Values estimated by a neural network for real and hypothetical materials (not calculations).

With ML-r²SCAN, we obtain for monoclinic SrAgScS₃ [P2₁/m] a compression modulus of 58 GPa.